Compound & Symmetry & Case & Functional & c-axis lattice thermal conductivity [W/m·K] \\
\hline
In6 O12 W1 & R$\bar{3}$, rhombohedral & 300 K & ML-r²SCAN & 4 \\
Al6 Ca2 Cd1 O12 & R$\bar{3}$c, rhombohedral & 300 K & ML-r²SCAN & 6 \\
Mg3Al3N5 & R3m & at 300 K & ML-r²SCAN & 18 \\
Al1 Ba1 In1 Se4 & P4/nbm, tetragonal & 300 K & ML-r2SCAN+rVV10 & 4 \\
Sr2CuUO6 & I4/m & at 300 K & ML-r²SCAN & 1.9 \\
Co1 Ga1 Mn1 O6 & P4$_{2}$nm, tetragonal & 300 K & ML-r2SCAN+U & 24 \\
Al11 In1 S17 & P6$_{3}$/mmc, hexagonal & 300 K & ML-r²SCAN & 1.0 \\
Al1 Ga5 Hg2 Mo2 O17 & I$\bar{4}$m2, tetragonal & 300 K & ML-r²SCAN & 1.3 \\
Al2 C2 Mg1 & Pnnm, orthorhombic & 300 K & ML-r²SCAN & 23 \\
Co4Ni2O3F15 & C2/c & at 300 K & ML-r2SCAN+U & 2.7 \\
BaIn4Cu4FeO13 & P4/m & at 300 K & ML-r2SCAN+U & 5 \\
Cu1 Li2 Nb1 S4 & I$\bar{4}$, tetragonal & 300 K & ML-r²SCAN & 3.4 \\
Ge1 O5 Sr1 Zr1 & C2/c, monoclinic & 300 K & ML-r²SCAN & 2.6 \\
Na1 Nd2 O6 Os1 & P2$_{1}$/c, monoclinic & 300 K & ML-r²SCAN & 3.3 \\
Rb4WS5 & P21/m & at 300 K & ML-r²SCAN & 0.4 \\
As1 Co1 O6 Zr1 & P1, triclinic & 300 K & ML-r2SCAN+U & 6 \\